# Neural-network predictions for real and hypothetical materials

AlP0.8125As0.1875/Al0.8125Ga0.1875As0.875P0.125 heterostructure grown on GaAs(001)
functional: ML-HSE06 with spin–orbit coupling
remark: this method failed a lab check
electron barrier from AlAs0.1875P0.8125 into Al0.8125Ga0.1875As0.875P0.125: 0.42 eV

MgS0.8125Se0.1875/Al0.5625Ga0.4375As on Ge(110)
functional: ML-HSE06 with spin–orbit coupling
remark: this method failed a lab check
electron barrier from MgS0.8125Se0.1875 into Al0.5625Ga0.4375As: -0.01 eV

GaAs/AlSb0.5As0.5 heterostructure grown on AlP0.8125Sb0.1875(110)
functional: ML-HSE06 with spin–orbit coupling
remark: this method failed a lab check
electron barrier from GaAs into AlAs0.5Sb0.5: -0.27 eV

Sn/Ge0.09375Si0.90625 heterostructure grown on Si0.0625Ge0.9375(001)
functional: ML-HSE06 with spin–orbit coupling
remark: this method failed a lab check
electron barrier from Sn into Si0.90625Ge0.09375: -0.64 eV

AlAs/Zn0.5625Cd0.4375S0.9375Te0.0625 heterostructure grown on Al0.25Ga0.75As(001)
functional: ML-HSE06 with spin–orbit coupling
remark: this method failed a lab check
electron barrier from AlAs into Zn0.5625Cd0.4375S0.9375Te0.0625: -0.49 eV

Cd0.625Zn0.375Se/In0.125Al0.875As0.125P0.875 heterostructure grown on MgS0.625Se0.375(110)
functional: ML-HSE06 with spin–orbit coupling
remark: this method failed a lab check
electron barrier from Zn0.375Cd0.625Se into In0.125Al0.875As0.125P0.875: 0.46 eV

Ga0.3125Al0.6875As/AlP heterostructure grown on In0.375Al0.625As(001)
functional: ML-HSE06 with spin–orbit coupling
remark: this method failed a lab check
electron barrier from Al0.6875Ga0.3125As into AlP: -0.51 eV

Ga0.1875Al0.8125As/GaSb0.0625P0.9375 heterostructure grown on Al0.75Ga0.25As(110)
functional: ML-HSE06 with spin–orbit coupling
remark: this method failed a lab check
electron barrier from Al0.8125Ga0.1875As into GaP0.9375Sb0.0625: -0.10 eV

AlP0.0625As0.9375/Ga0.4375Al0.5625As heterostructure grown on AlAs(001)
functional: ML-HSE06 with spin–orbit coupling
remark: this method failed a lab check
electron barrier from AlAs0.9375P0.0625 into Al0.5625Ga0.4375As: 0.26 eV

Ga0.0625Al0.9375Sb/AlAs heterostructure grown on GaAs(001)
functional: ML-HSE06 with spin–orbit coupling
remark: this method failed a lab check
electron barrier from Al0.9375Ga0.0625Sb into AlAs: 0.15 eV

AlAs/Zn0.5625Mg0.4375S0.125Se0.875 heterostructure grown on GaP(001)
functional: ML-HSE06 with spin–orbit coupling
remark: this method failed a lab check
electron barrier from AlAs into Zn0.5625Mg0.4375S0.125Se0.875: 0.21 eV

Al0.1875Ga0.8125P0.875Sb0.125/MgS heterostructure grown on GaAs(001)
functional: ML-HSE06 with spin–orbit coupling
remark: this method failed a lab check
electron barrier from Al0.1875Ga0.8125P0.875Sb0.125 into MgS: 0.36 eV

Al0.9375In0.0625N/Al0.75In0.25N heterostructure grown on GaN(0001)
functional: ML-HSE06 with spin–orbit coupling
remark: this method failed a lab check
electron barrier from In0.0625Al0.9375N into In0.25Al0.75N: -0.95 eV

In0.0625Al0.25Ga0.6875As/In0.5Al0.1875Ga0.3125As heterostructure grown on InP(110)
functional: ML-HSE06 with spin–orbit coupling
remark: this method failed a lab check
electron barrier from In0.0625Al0.25Ga0.6875As into In0.5Al0.1875Ga0.3125As: -0.05 eV

Al0.5In0.5P/AlP0.6875As0.3125 heterostructure grown on GaAs(001)
functional: ML-HSE06 with spin–orbit coupling
remark: this method failed a lab check
electron barrier from In0.5Al0.5P into AlAs0.3125P0.6875: -0.32 eV

InAs/Cd0.875Zn0.125S heterostructure grown on InP(001)
functional: ML-HSE06 with spin–orbit coupling
remark: this method failed a lab check
electron barrier from InAs into Zn0.125Cd0.875S: 0.35 eV